Task: estimate the ML-r²SCAN result for HfTiGe (P4/nmm, tetragonal).
Answer: predicted band gap with SOC 0.00 eV

Q: What does ML-r²SCAN give for LaBi3Cl12 (R-3c)?
A: The hole effective mass m_h* in the (001) plane is 4.7 mₑ.